Machine-learning estimates, not calculations

Formula & Space group & Case & Functional & Result \\
\hline
Si & - & Ag-Ag pair (Ag_Si–Ag_Si) & ML-estimated HSE06 & binding energy for Ag_Si′ + Ag_Si× ⇌ (Ag_Si–Ag_Si)′ (positive means attraction) 1.82 eV \\
theta-Al2O3 & C2/m & Si on O's site next to Ti on Al's site & estimated HSE06 & binding energy for Fermi energy at the conduction band edge (positive means attraction) 0.08 eV \\
α-quartz SiO2 & P3221 & interstitial H next to interstitial Na & estimated HSE06 & binding energy for H_i′ + Na_i• ⇌ (H_i–Na_i)× (positive means attraction) 1.76 eV \\
rutile GeO2 & P42/mnm & Ag-S pair (Ag_Ge–S_O) & ML-estimated HSE06 & binding energy for Ag_Ge′′ + S_O× ⇌ (Ag_Ge–S_O)′′ (positive means attraction) 1.09 eV \\
bixbyite In2O3 & Ia-3 & Ni interstitial complexed with a vanadium interstitial & estimated HSE06 & binding energy for Ni_i• + vanadium_i•• ⇌ (Ni_i–vanadium_i)••• (positive means attraction) -0.26 eV \\
rutile (TiO2) & - & I-Se pair (I_O–Se_O) & ML-HSE06 & binding energy for I_O• + Se_O•••• ⇌ (I_O–Se_O)••••• (positive means attraction) 0.18 eV \\
GaN & - & Cd-Co pair (Cd_Ga–Co_i) & surrogate HSE06 & binding energy for neutral defects (positive means attraction) 3.48 eV \\
h-BN & P63/mmc & Li-Sr pair (Li_B–Sr_B) & ML-predicted HSE06 & binding energy for neutral defects (positive means attraction) 3.2 eV \\
4H-SiC & - & Al-Co pair (Al_Si–Co_i) & surrogate HSE06 & binding energy for Al_Si′ + Co_i•• ⇌ (Al_Si–Co_i)• (positive means attraction) 1.36 eV \\
zinc-blende AlAs & F-43m & Cl on As's site next to Sc on Al's site & ML-estimated HSE06 & binding energy for neutral defects (positive means attraction) 0.6 eV \\
β-Ga2O3 & C2/m & In on Ga's site next to interstitial Fe & estimated HSE06 & binding energy for Fermi energy at mid-gap (positive means attraction) -0.04 eV \\
InGaZnO4 & P2/m & O on Ga's site next to interstitial O, an ordered alloy & ML-estimated HSE06 & binding energy for O_Ga• + O_i• ⇌ (O_Ga–O_i)•• (positive means attraction) 0.78 eV \\
tetragonal SrTiO3 & I4/mcm & P on Sr's site next to interstitial Co & ML-predicted HSE06 & binding energy for P_Sr• + Co_i•• ⇌ (P_Sr–Co_i)••• (positive means attraction) 0.72 eV \\
CdTe & - & B-C pair (B_Cd–C_Te) & ML-estimated HSE06 & binding energy for B_Cd• + C_Te× ⇌ (B_Cd–C_Te)• (positive means attraction) 0.07 eV \\
hexagonal La2O3 & P-3m1 & Al on La's site next to Lu on La's site & ML-predicted HSE06 & binding energy for Fermi energy at the conduction band edge (positive means attraction) -0.15 eV \\
molybdenite (MoS2) & P63/mmc & Nb-Ti pair (Nb_Mo–Ti_Mo) & estimated HSE06 & binding energy for Nb_Mo′ + Ti_Mo′ ⇌ (Nb_Mo–Ti_Mo)′′ (positive means attraction) -0.49 eV \\
2H-WSe2 & P63/mmc & Mo on W's site next to Ta on W's site & surrogate HSE06 & binding energy for Mo_W× + Ta_W′ ⇌ (Mo_W–Ta_W)′ (positive means attraction) -0.16 eV \\
2H-WS2 & P63/mmc & B on W's site next to Sn on W's site & ML-estimated HSE06 & binding energy for neutral defects (positive means attraction) 0.57 eV \\
polar orthorhombic HfO2 & Pca21 & Si-W pair (Si_Hf–W_Hf) & surrogate HSE06 & binding energy for Si_Hf′′ + W_Hf′ ⇌ (Si_Hf–W_Hf)′′′ (positive means attraction) 0.04 eV \\
rutile SnO2 & P42/mnm & I on O's site next to interstitial Cl & estimated HSE06 & binding energy for Fermi energy at the valence band edge (positive means attraction) -1.08 eV \\
CuAu-type InGaAs2 & - & Cu-Li pair (Cu_In–Li_i), ordered alloy & ML-predicted HSE06 & binding energy for Fermi energy at the conduction band edge (positive means attraction) 0.86 eV \\
GaAs & - & Ti-N pair (Ti_Ga–N_i) & ML-predicted HSE06 & binding energy for Ti_Ga× + N_i× ⇌ (Ti_Ga–N_i)× (positive means attraction) 1.03 eV \\
C & Fd-3m & Ag-Ge pair (Ag_C–Ge_C) & surrogate HSE06 & binding energy for neutral defects (positive means attraction) 1.26 eV \\
sinoite (Si2N2O) & - & Cu replacing Si complexed with a vanadium interstitial & estimated HSE06 & binding energy for neutral defects (positive means attraction) 6.75 eV \\
cubic Y2O3 & Ia-3 & Cl-In pair (Cl_O–In_Y) & ML-estimated HSE06 & binding energy for Fermi energy at mid-gap (positive means attraction) 0.69 eV \\
AlN & - & Li-N pair (Li_i–N_i) & ML-estimated HSE06 & binding energy for Li_i• + N_i′ ⇌ (Li_i–N_i)× (positive means attraction) 1.37 eV \\
zinc blende ZnS & F-43m & W-vacancy pair (W_Zn–V_S) & ML-predicted HSE06 & binding energy for W_Zn• + V_S× ⇌ (W_Zn–V_S)• (positive means attraction) 1.04 eV \\
monoclinic ZrO2 & - & W-Zn pair (W_Zr–Zn_Zr) & ML-estimated HSE06 & binding energy for W_Zr•• + Zn_Zr× ⇌ (W_Zr–Zn_Zr)•• (positive means attraction) 0.41 eV \\
HfZrO4 & Pc & Ag-Ti pair (Ag_Hf–Ti_Zr), ordered alloy & ML-HSE06 & binding energy for Ag_Hf• + Ti_Zr• ⇌ (Ag_Hf–Ti_Zr)•• (positive means attraction) 0.27 eV \\
β-Si3N4 & - & As-O pair (As_Si–O_i) & ML-estimated HSE06 & binding energy for As_Si• + O_i× ⇌ (As_Si–O_i)• (positive means attraction) -0.08 eV \\
ZnO & - & Ti-Cr pair (Ti_Zn–Cr_i) & surrogate HSE06 & binding energy for Ti_Zn•• + Cr_i• ⇌ (Ti_Zn–Cr_i)••• (positive means attraction) -0.93 eV \\
tetragonal SnO & - & Na-S pair (Na_Sn–S_O) & estimated HSE06 & binding energy for neutral defects (positive means attraction) 0.34 eV \\